{"formula": "cubic ScPt3(100) covered by fcc Pt(111)", "xc": "ML-r2SCAN+rVV10", "remark": "this method failed a lab check", "W_sep [J m-2]": 4.68}
{"formula": "Fe4B3 (0 0 1)", "sg": "C2/m", "xc": "ML-r2SCAN", "surface energy [J m-2]": 2.53}
{"formula": "glassy silicon-antimony-sulfur (6 at.% Si, 26 at.% Sb and 68 at.% S)", "xc": "ML-r2SCAN+D3", "remark": "a learned potential made the glass", "energy of formation per atom [eV/atom]": -0.23}
{"formula": "Sr4Hf3In21Ir4", "sg": "Pm-3n", "xc": "ML-r2SCAN", "bulk modulus [GPa]": 75}
{"formula": "Mo3Ta2Cs6O19", "sg": "P2_1/c", "xc": "ML-r2SCAN+U", "remark": "without LO-TO splitting", "highest phonon wavenumber at q = 0 (without LO–TO splitting) [cm⁻¹]": 1019}
{"formula": "Sc2YNa2HS5", "sg": "P2/c", "xc": "ML-r2SCAN+rVV10", "predicted energy gap [eV]": 2.11}
{"formula": "NiTeS4 (0 1 0)", "sg": "P2_1/c", "xc": "ML-r2SCAN+U+rVV10", "surface energy [J m-2]": 0.25}
{"formula": "β-Ag2MoO4(110) covered by cubic Ba2MgWO6(110)", "xc": "ML-r2SCAN+rVV10", "remark": "this method failed a lab check", "W_sep [J m-2]": 1.18}
{"formula": "MnH2Se2 (1 0 0)", "sg": "C2/m", "xc": "ML-r2SCAN+rVV10", "vacuum work function [eV]": 5.07}
{"formula": "Rh3Ni3Cu2Co2Se20", "sg": "Pmm2", "xc": "ML-r2SCAN", "predicted energy gap [eV]": 0.00}
{"formula": "KxAg1−xSbO3 (x = 0.5)/BiScO3 grown on Ba0.5Sr0.5Zr0.25Sn0.75O3(001)", "xc": "an ML model of a dielectric-dependent hybrid + spin-orbit coupling", "remark": "this method failed a lab check", "valence band offset of K0.5Ag0.5SbO3 with respect to BiScO3 [eV]": -0.29}
{"formula": "La3Al4Si3Ru2", "sg": "Pnma", "xc": "ML-r2SCAN", "shear modulus G [GPa]": 61}
{"formula": "AuNa2B5O9", "sg": "P2_12_12_1", "xc": "ML-HSE06", "predicted energy gap [eV]": 4.74}
{"formula": "silver dimolybdate", "sg": "P-1", "case": "V(O)", "xc": "ML-r2SCAN with HSE06 band edges", "remark": "further charges may be stable", "(+/0) CTL above the VBM [eV]": 2.44}
{"formula": "GaSi3C3N", "sg": "Amm2", "xc": "ML-G0W0 with spin-orbit coupling", "predicted energy gap [eV]": 2.96}
{"formula": "amorphous As41Sb7S47Se5", "xc": "an ML model of a learned potential", "mass density [g/cm^3]": 3.46}